Approximate values from a learned model for materials that may not exist.

## tetragonal KLi6Np2ScS9 (I4/mcm, no. 140)
ML-r²SCAN results
energy separation to the next conduction band of the same spin: 0.00 eV

## orthorhombic LaCe3O4F4 (Pba2, no. 32)
ML-r²SCAN+rVV10 results
energy separation to the next conduction band of the same spin: 0.03 eV

## triclinic C8H22N8RuO10 (P-1, no. 2)
ML-r²SCAN+rVV10 results
energy separation to the next conduction band of the same spin: 0.05 eV

## orthorhombic Cs2RuBr2F4 (Fmmm, no. 69)
ML-r²SCAN results
energy separation to the next conduction band of the same spin: 0.02 eV

## LiCuV(P2O7)2 (P1)
ML-r²SCAN+U results
energy separation to the next conduction band of the same spin: 0.15 eV

## hexagonal thallium molybdenum oxide Tl2Mo4O13 (P6_3, no. 173)
ML-r²SCAN+U results
energy separation to the next conduction band of the same spin: 0.00 eV

## trigonal indium gallium vanadium fluoride InGaVF6 (P312, no. 149)
ML-r²SCAN+U results
energy separation to the next conduction band of the same spin: 1.00 eV

## monoclinic potassium calcium uranium sulfide K2CaUS4 (P2/m, no. 10)
ML-r²SCAN+rVV10 results
energy separation to the next conduction band of the same spin: 0.19 eV

## orthorhombic potassium iron oxide K4Fe3O10 (Cmce, no. 64)
ML-r²SCAN+U results
energy separation to the next conduction band of the same spin: 0.01 eV

## triclinic AgMnClF6 (P1, no. 1)
ML-r²SCAN+U results
energy separation to the next conduction band of the same spin: 0.93 eV

## BaMn3O6 (Cm)
ML-r²SCAN+U results
energy separation to the next conduction band of the same spin: 0.16 eV

## rhombohedral rubidium cesium uranium bromide RbCs2UBr6 (R3, no. 146)
ML-r²SCAN+U results
energy separation to the next conduction band of the same spin: 0.02 eV

## monoclinic strontium manganese tungsten oxide Sr2Mn2WO9 (P2_1/c, no. 14)
ML-r²SCAN+U+rVV10 results
energy separation to the next conduction band of the same spin: 0.02 eV

## KRbNd2Ni2O6 (Cmcm)
ML-r²SCAN+rVV10 results
energy separation to the next conduction band of the same spin: 0.03 eV

## CoMn5(MoO4)6 (P1)
ML-r²SCAN+U results
energy separation to the next conduction band of the same spin: 0.06 eV

## trigonal CoZrSeO6 (P-31c, no. 163)
ML-r²SCAN+U results
energy separation to the next conduction band of the same spin: 0.20 eV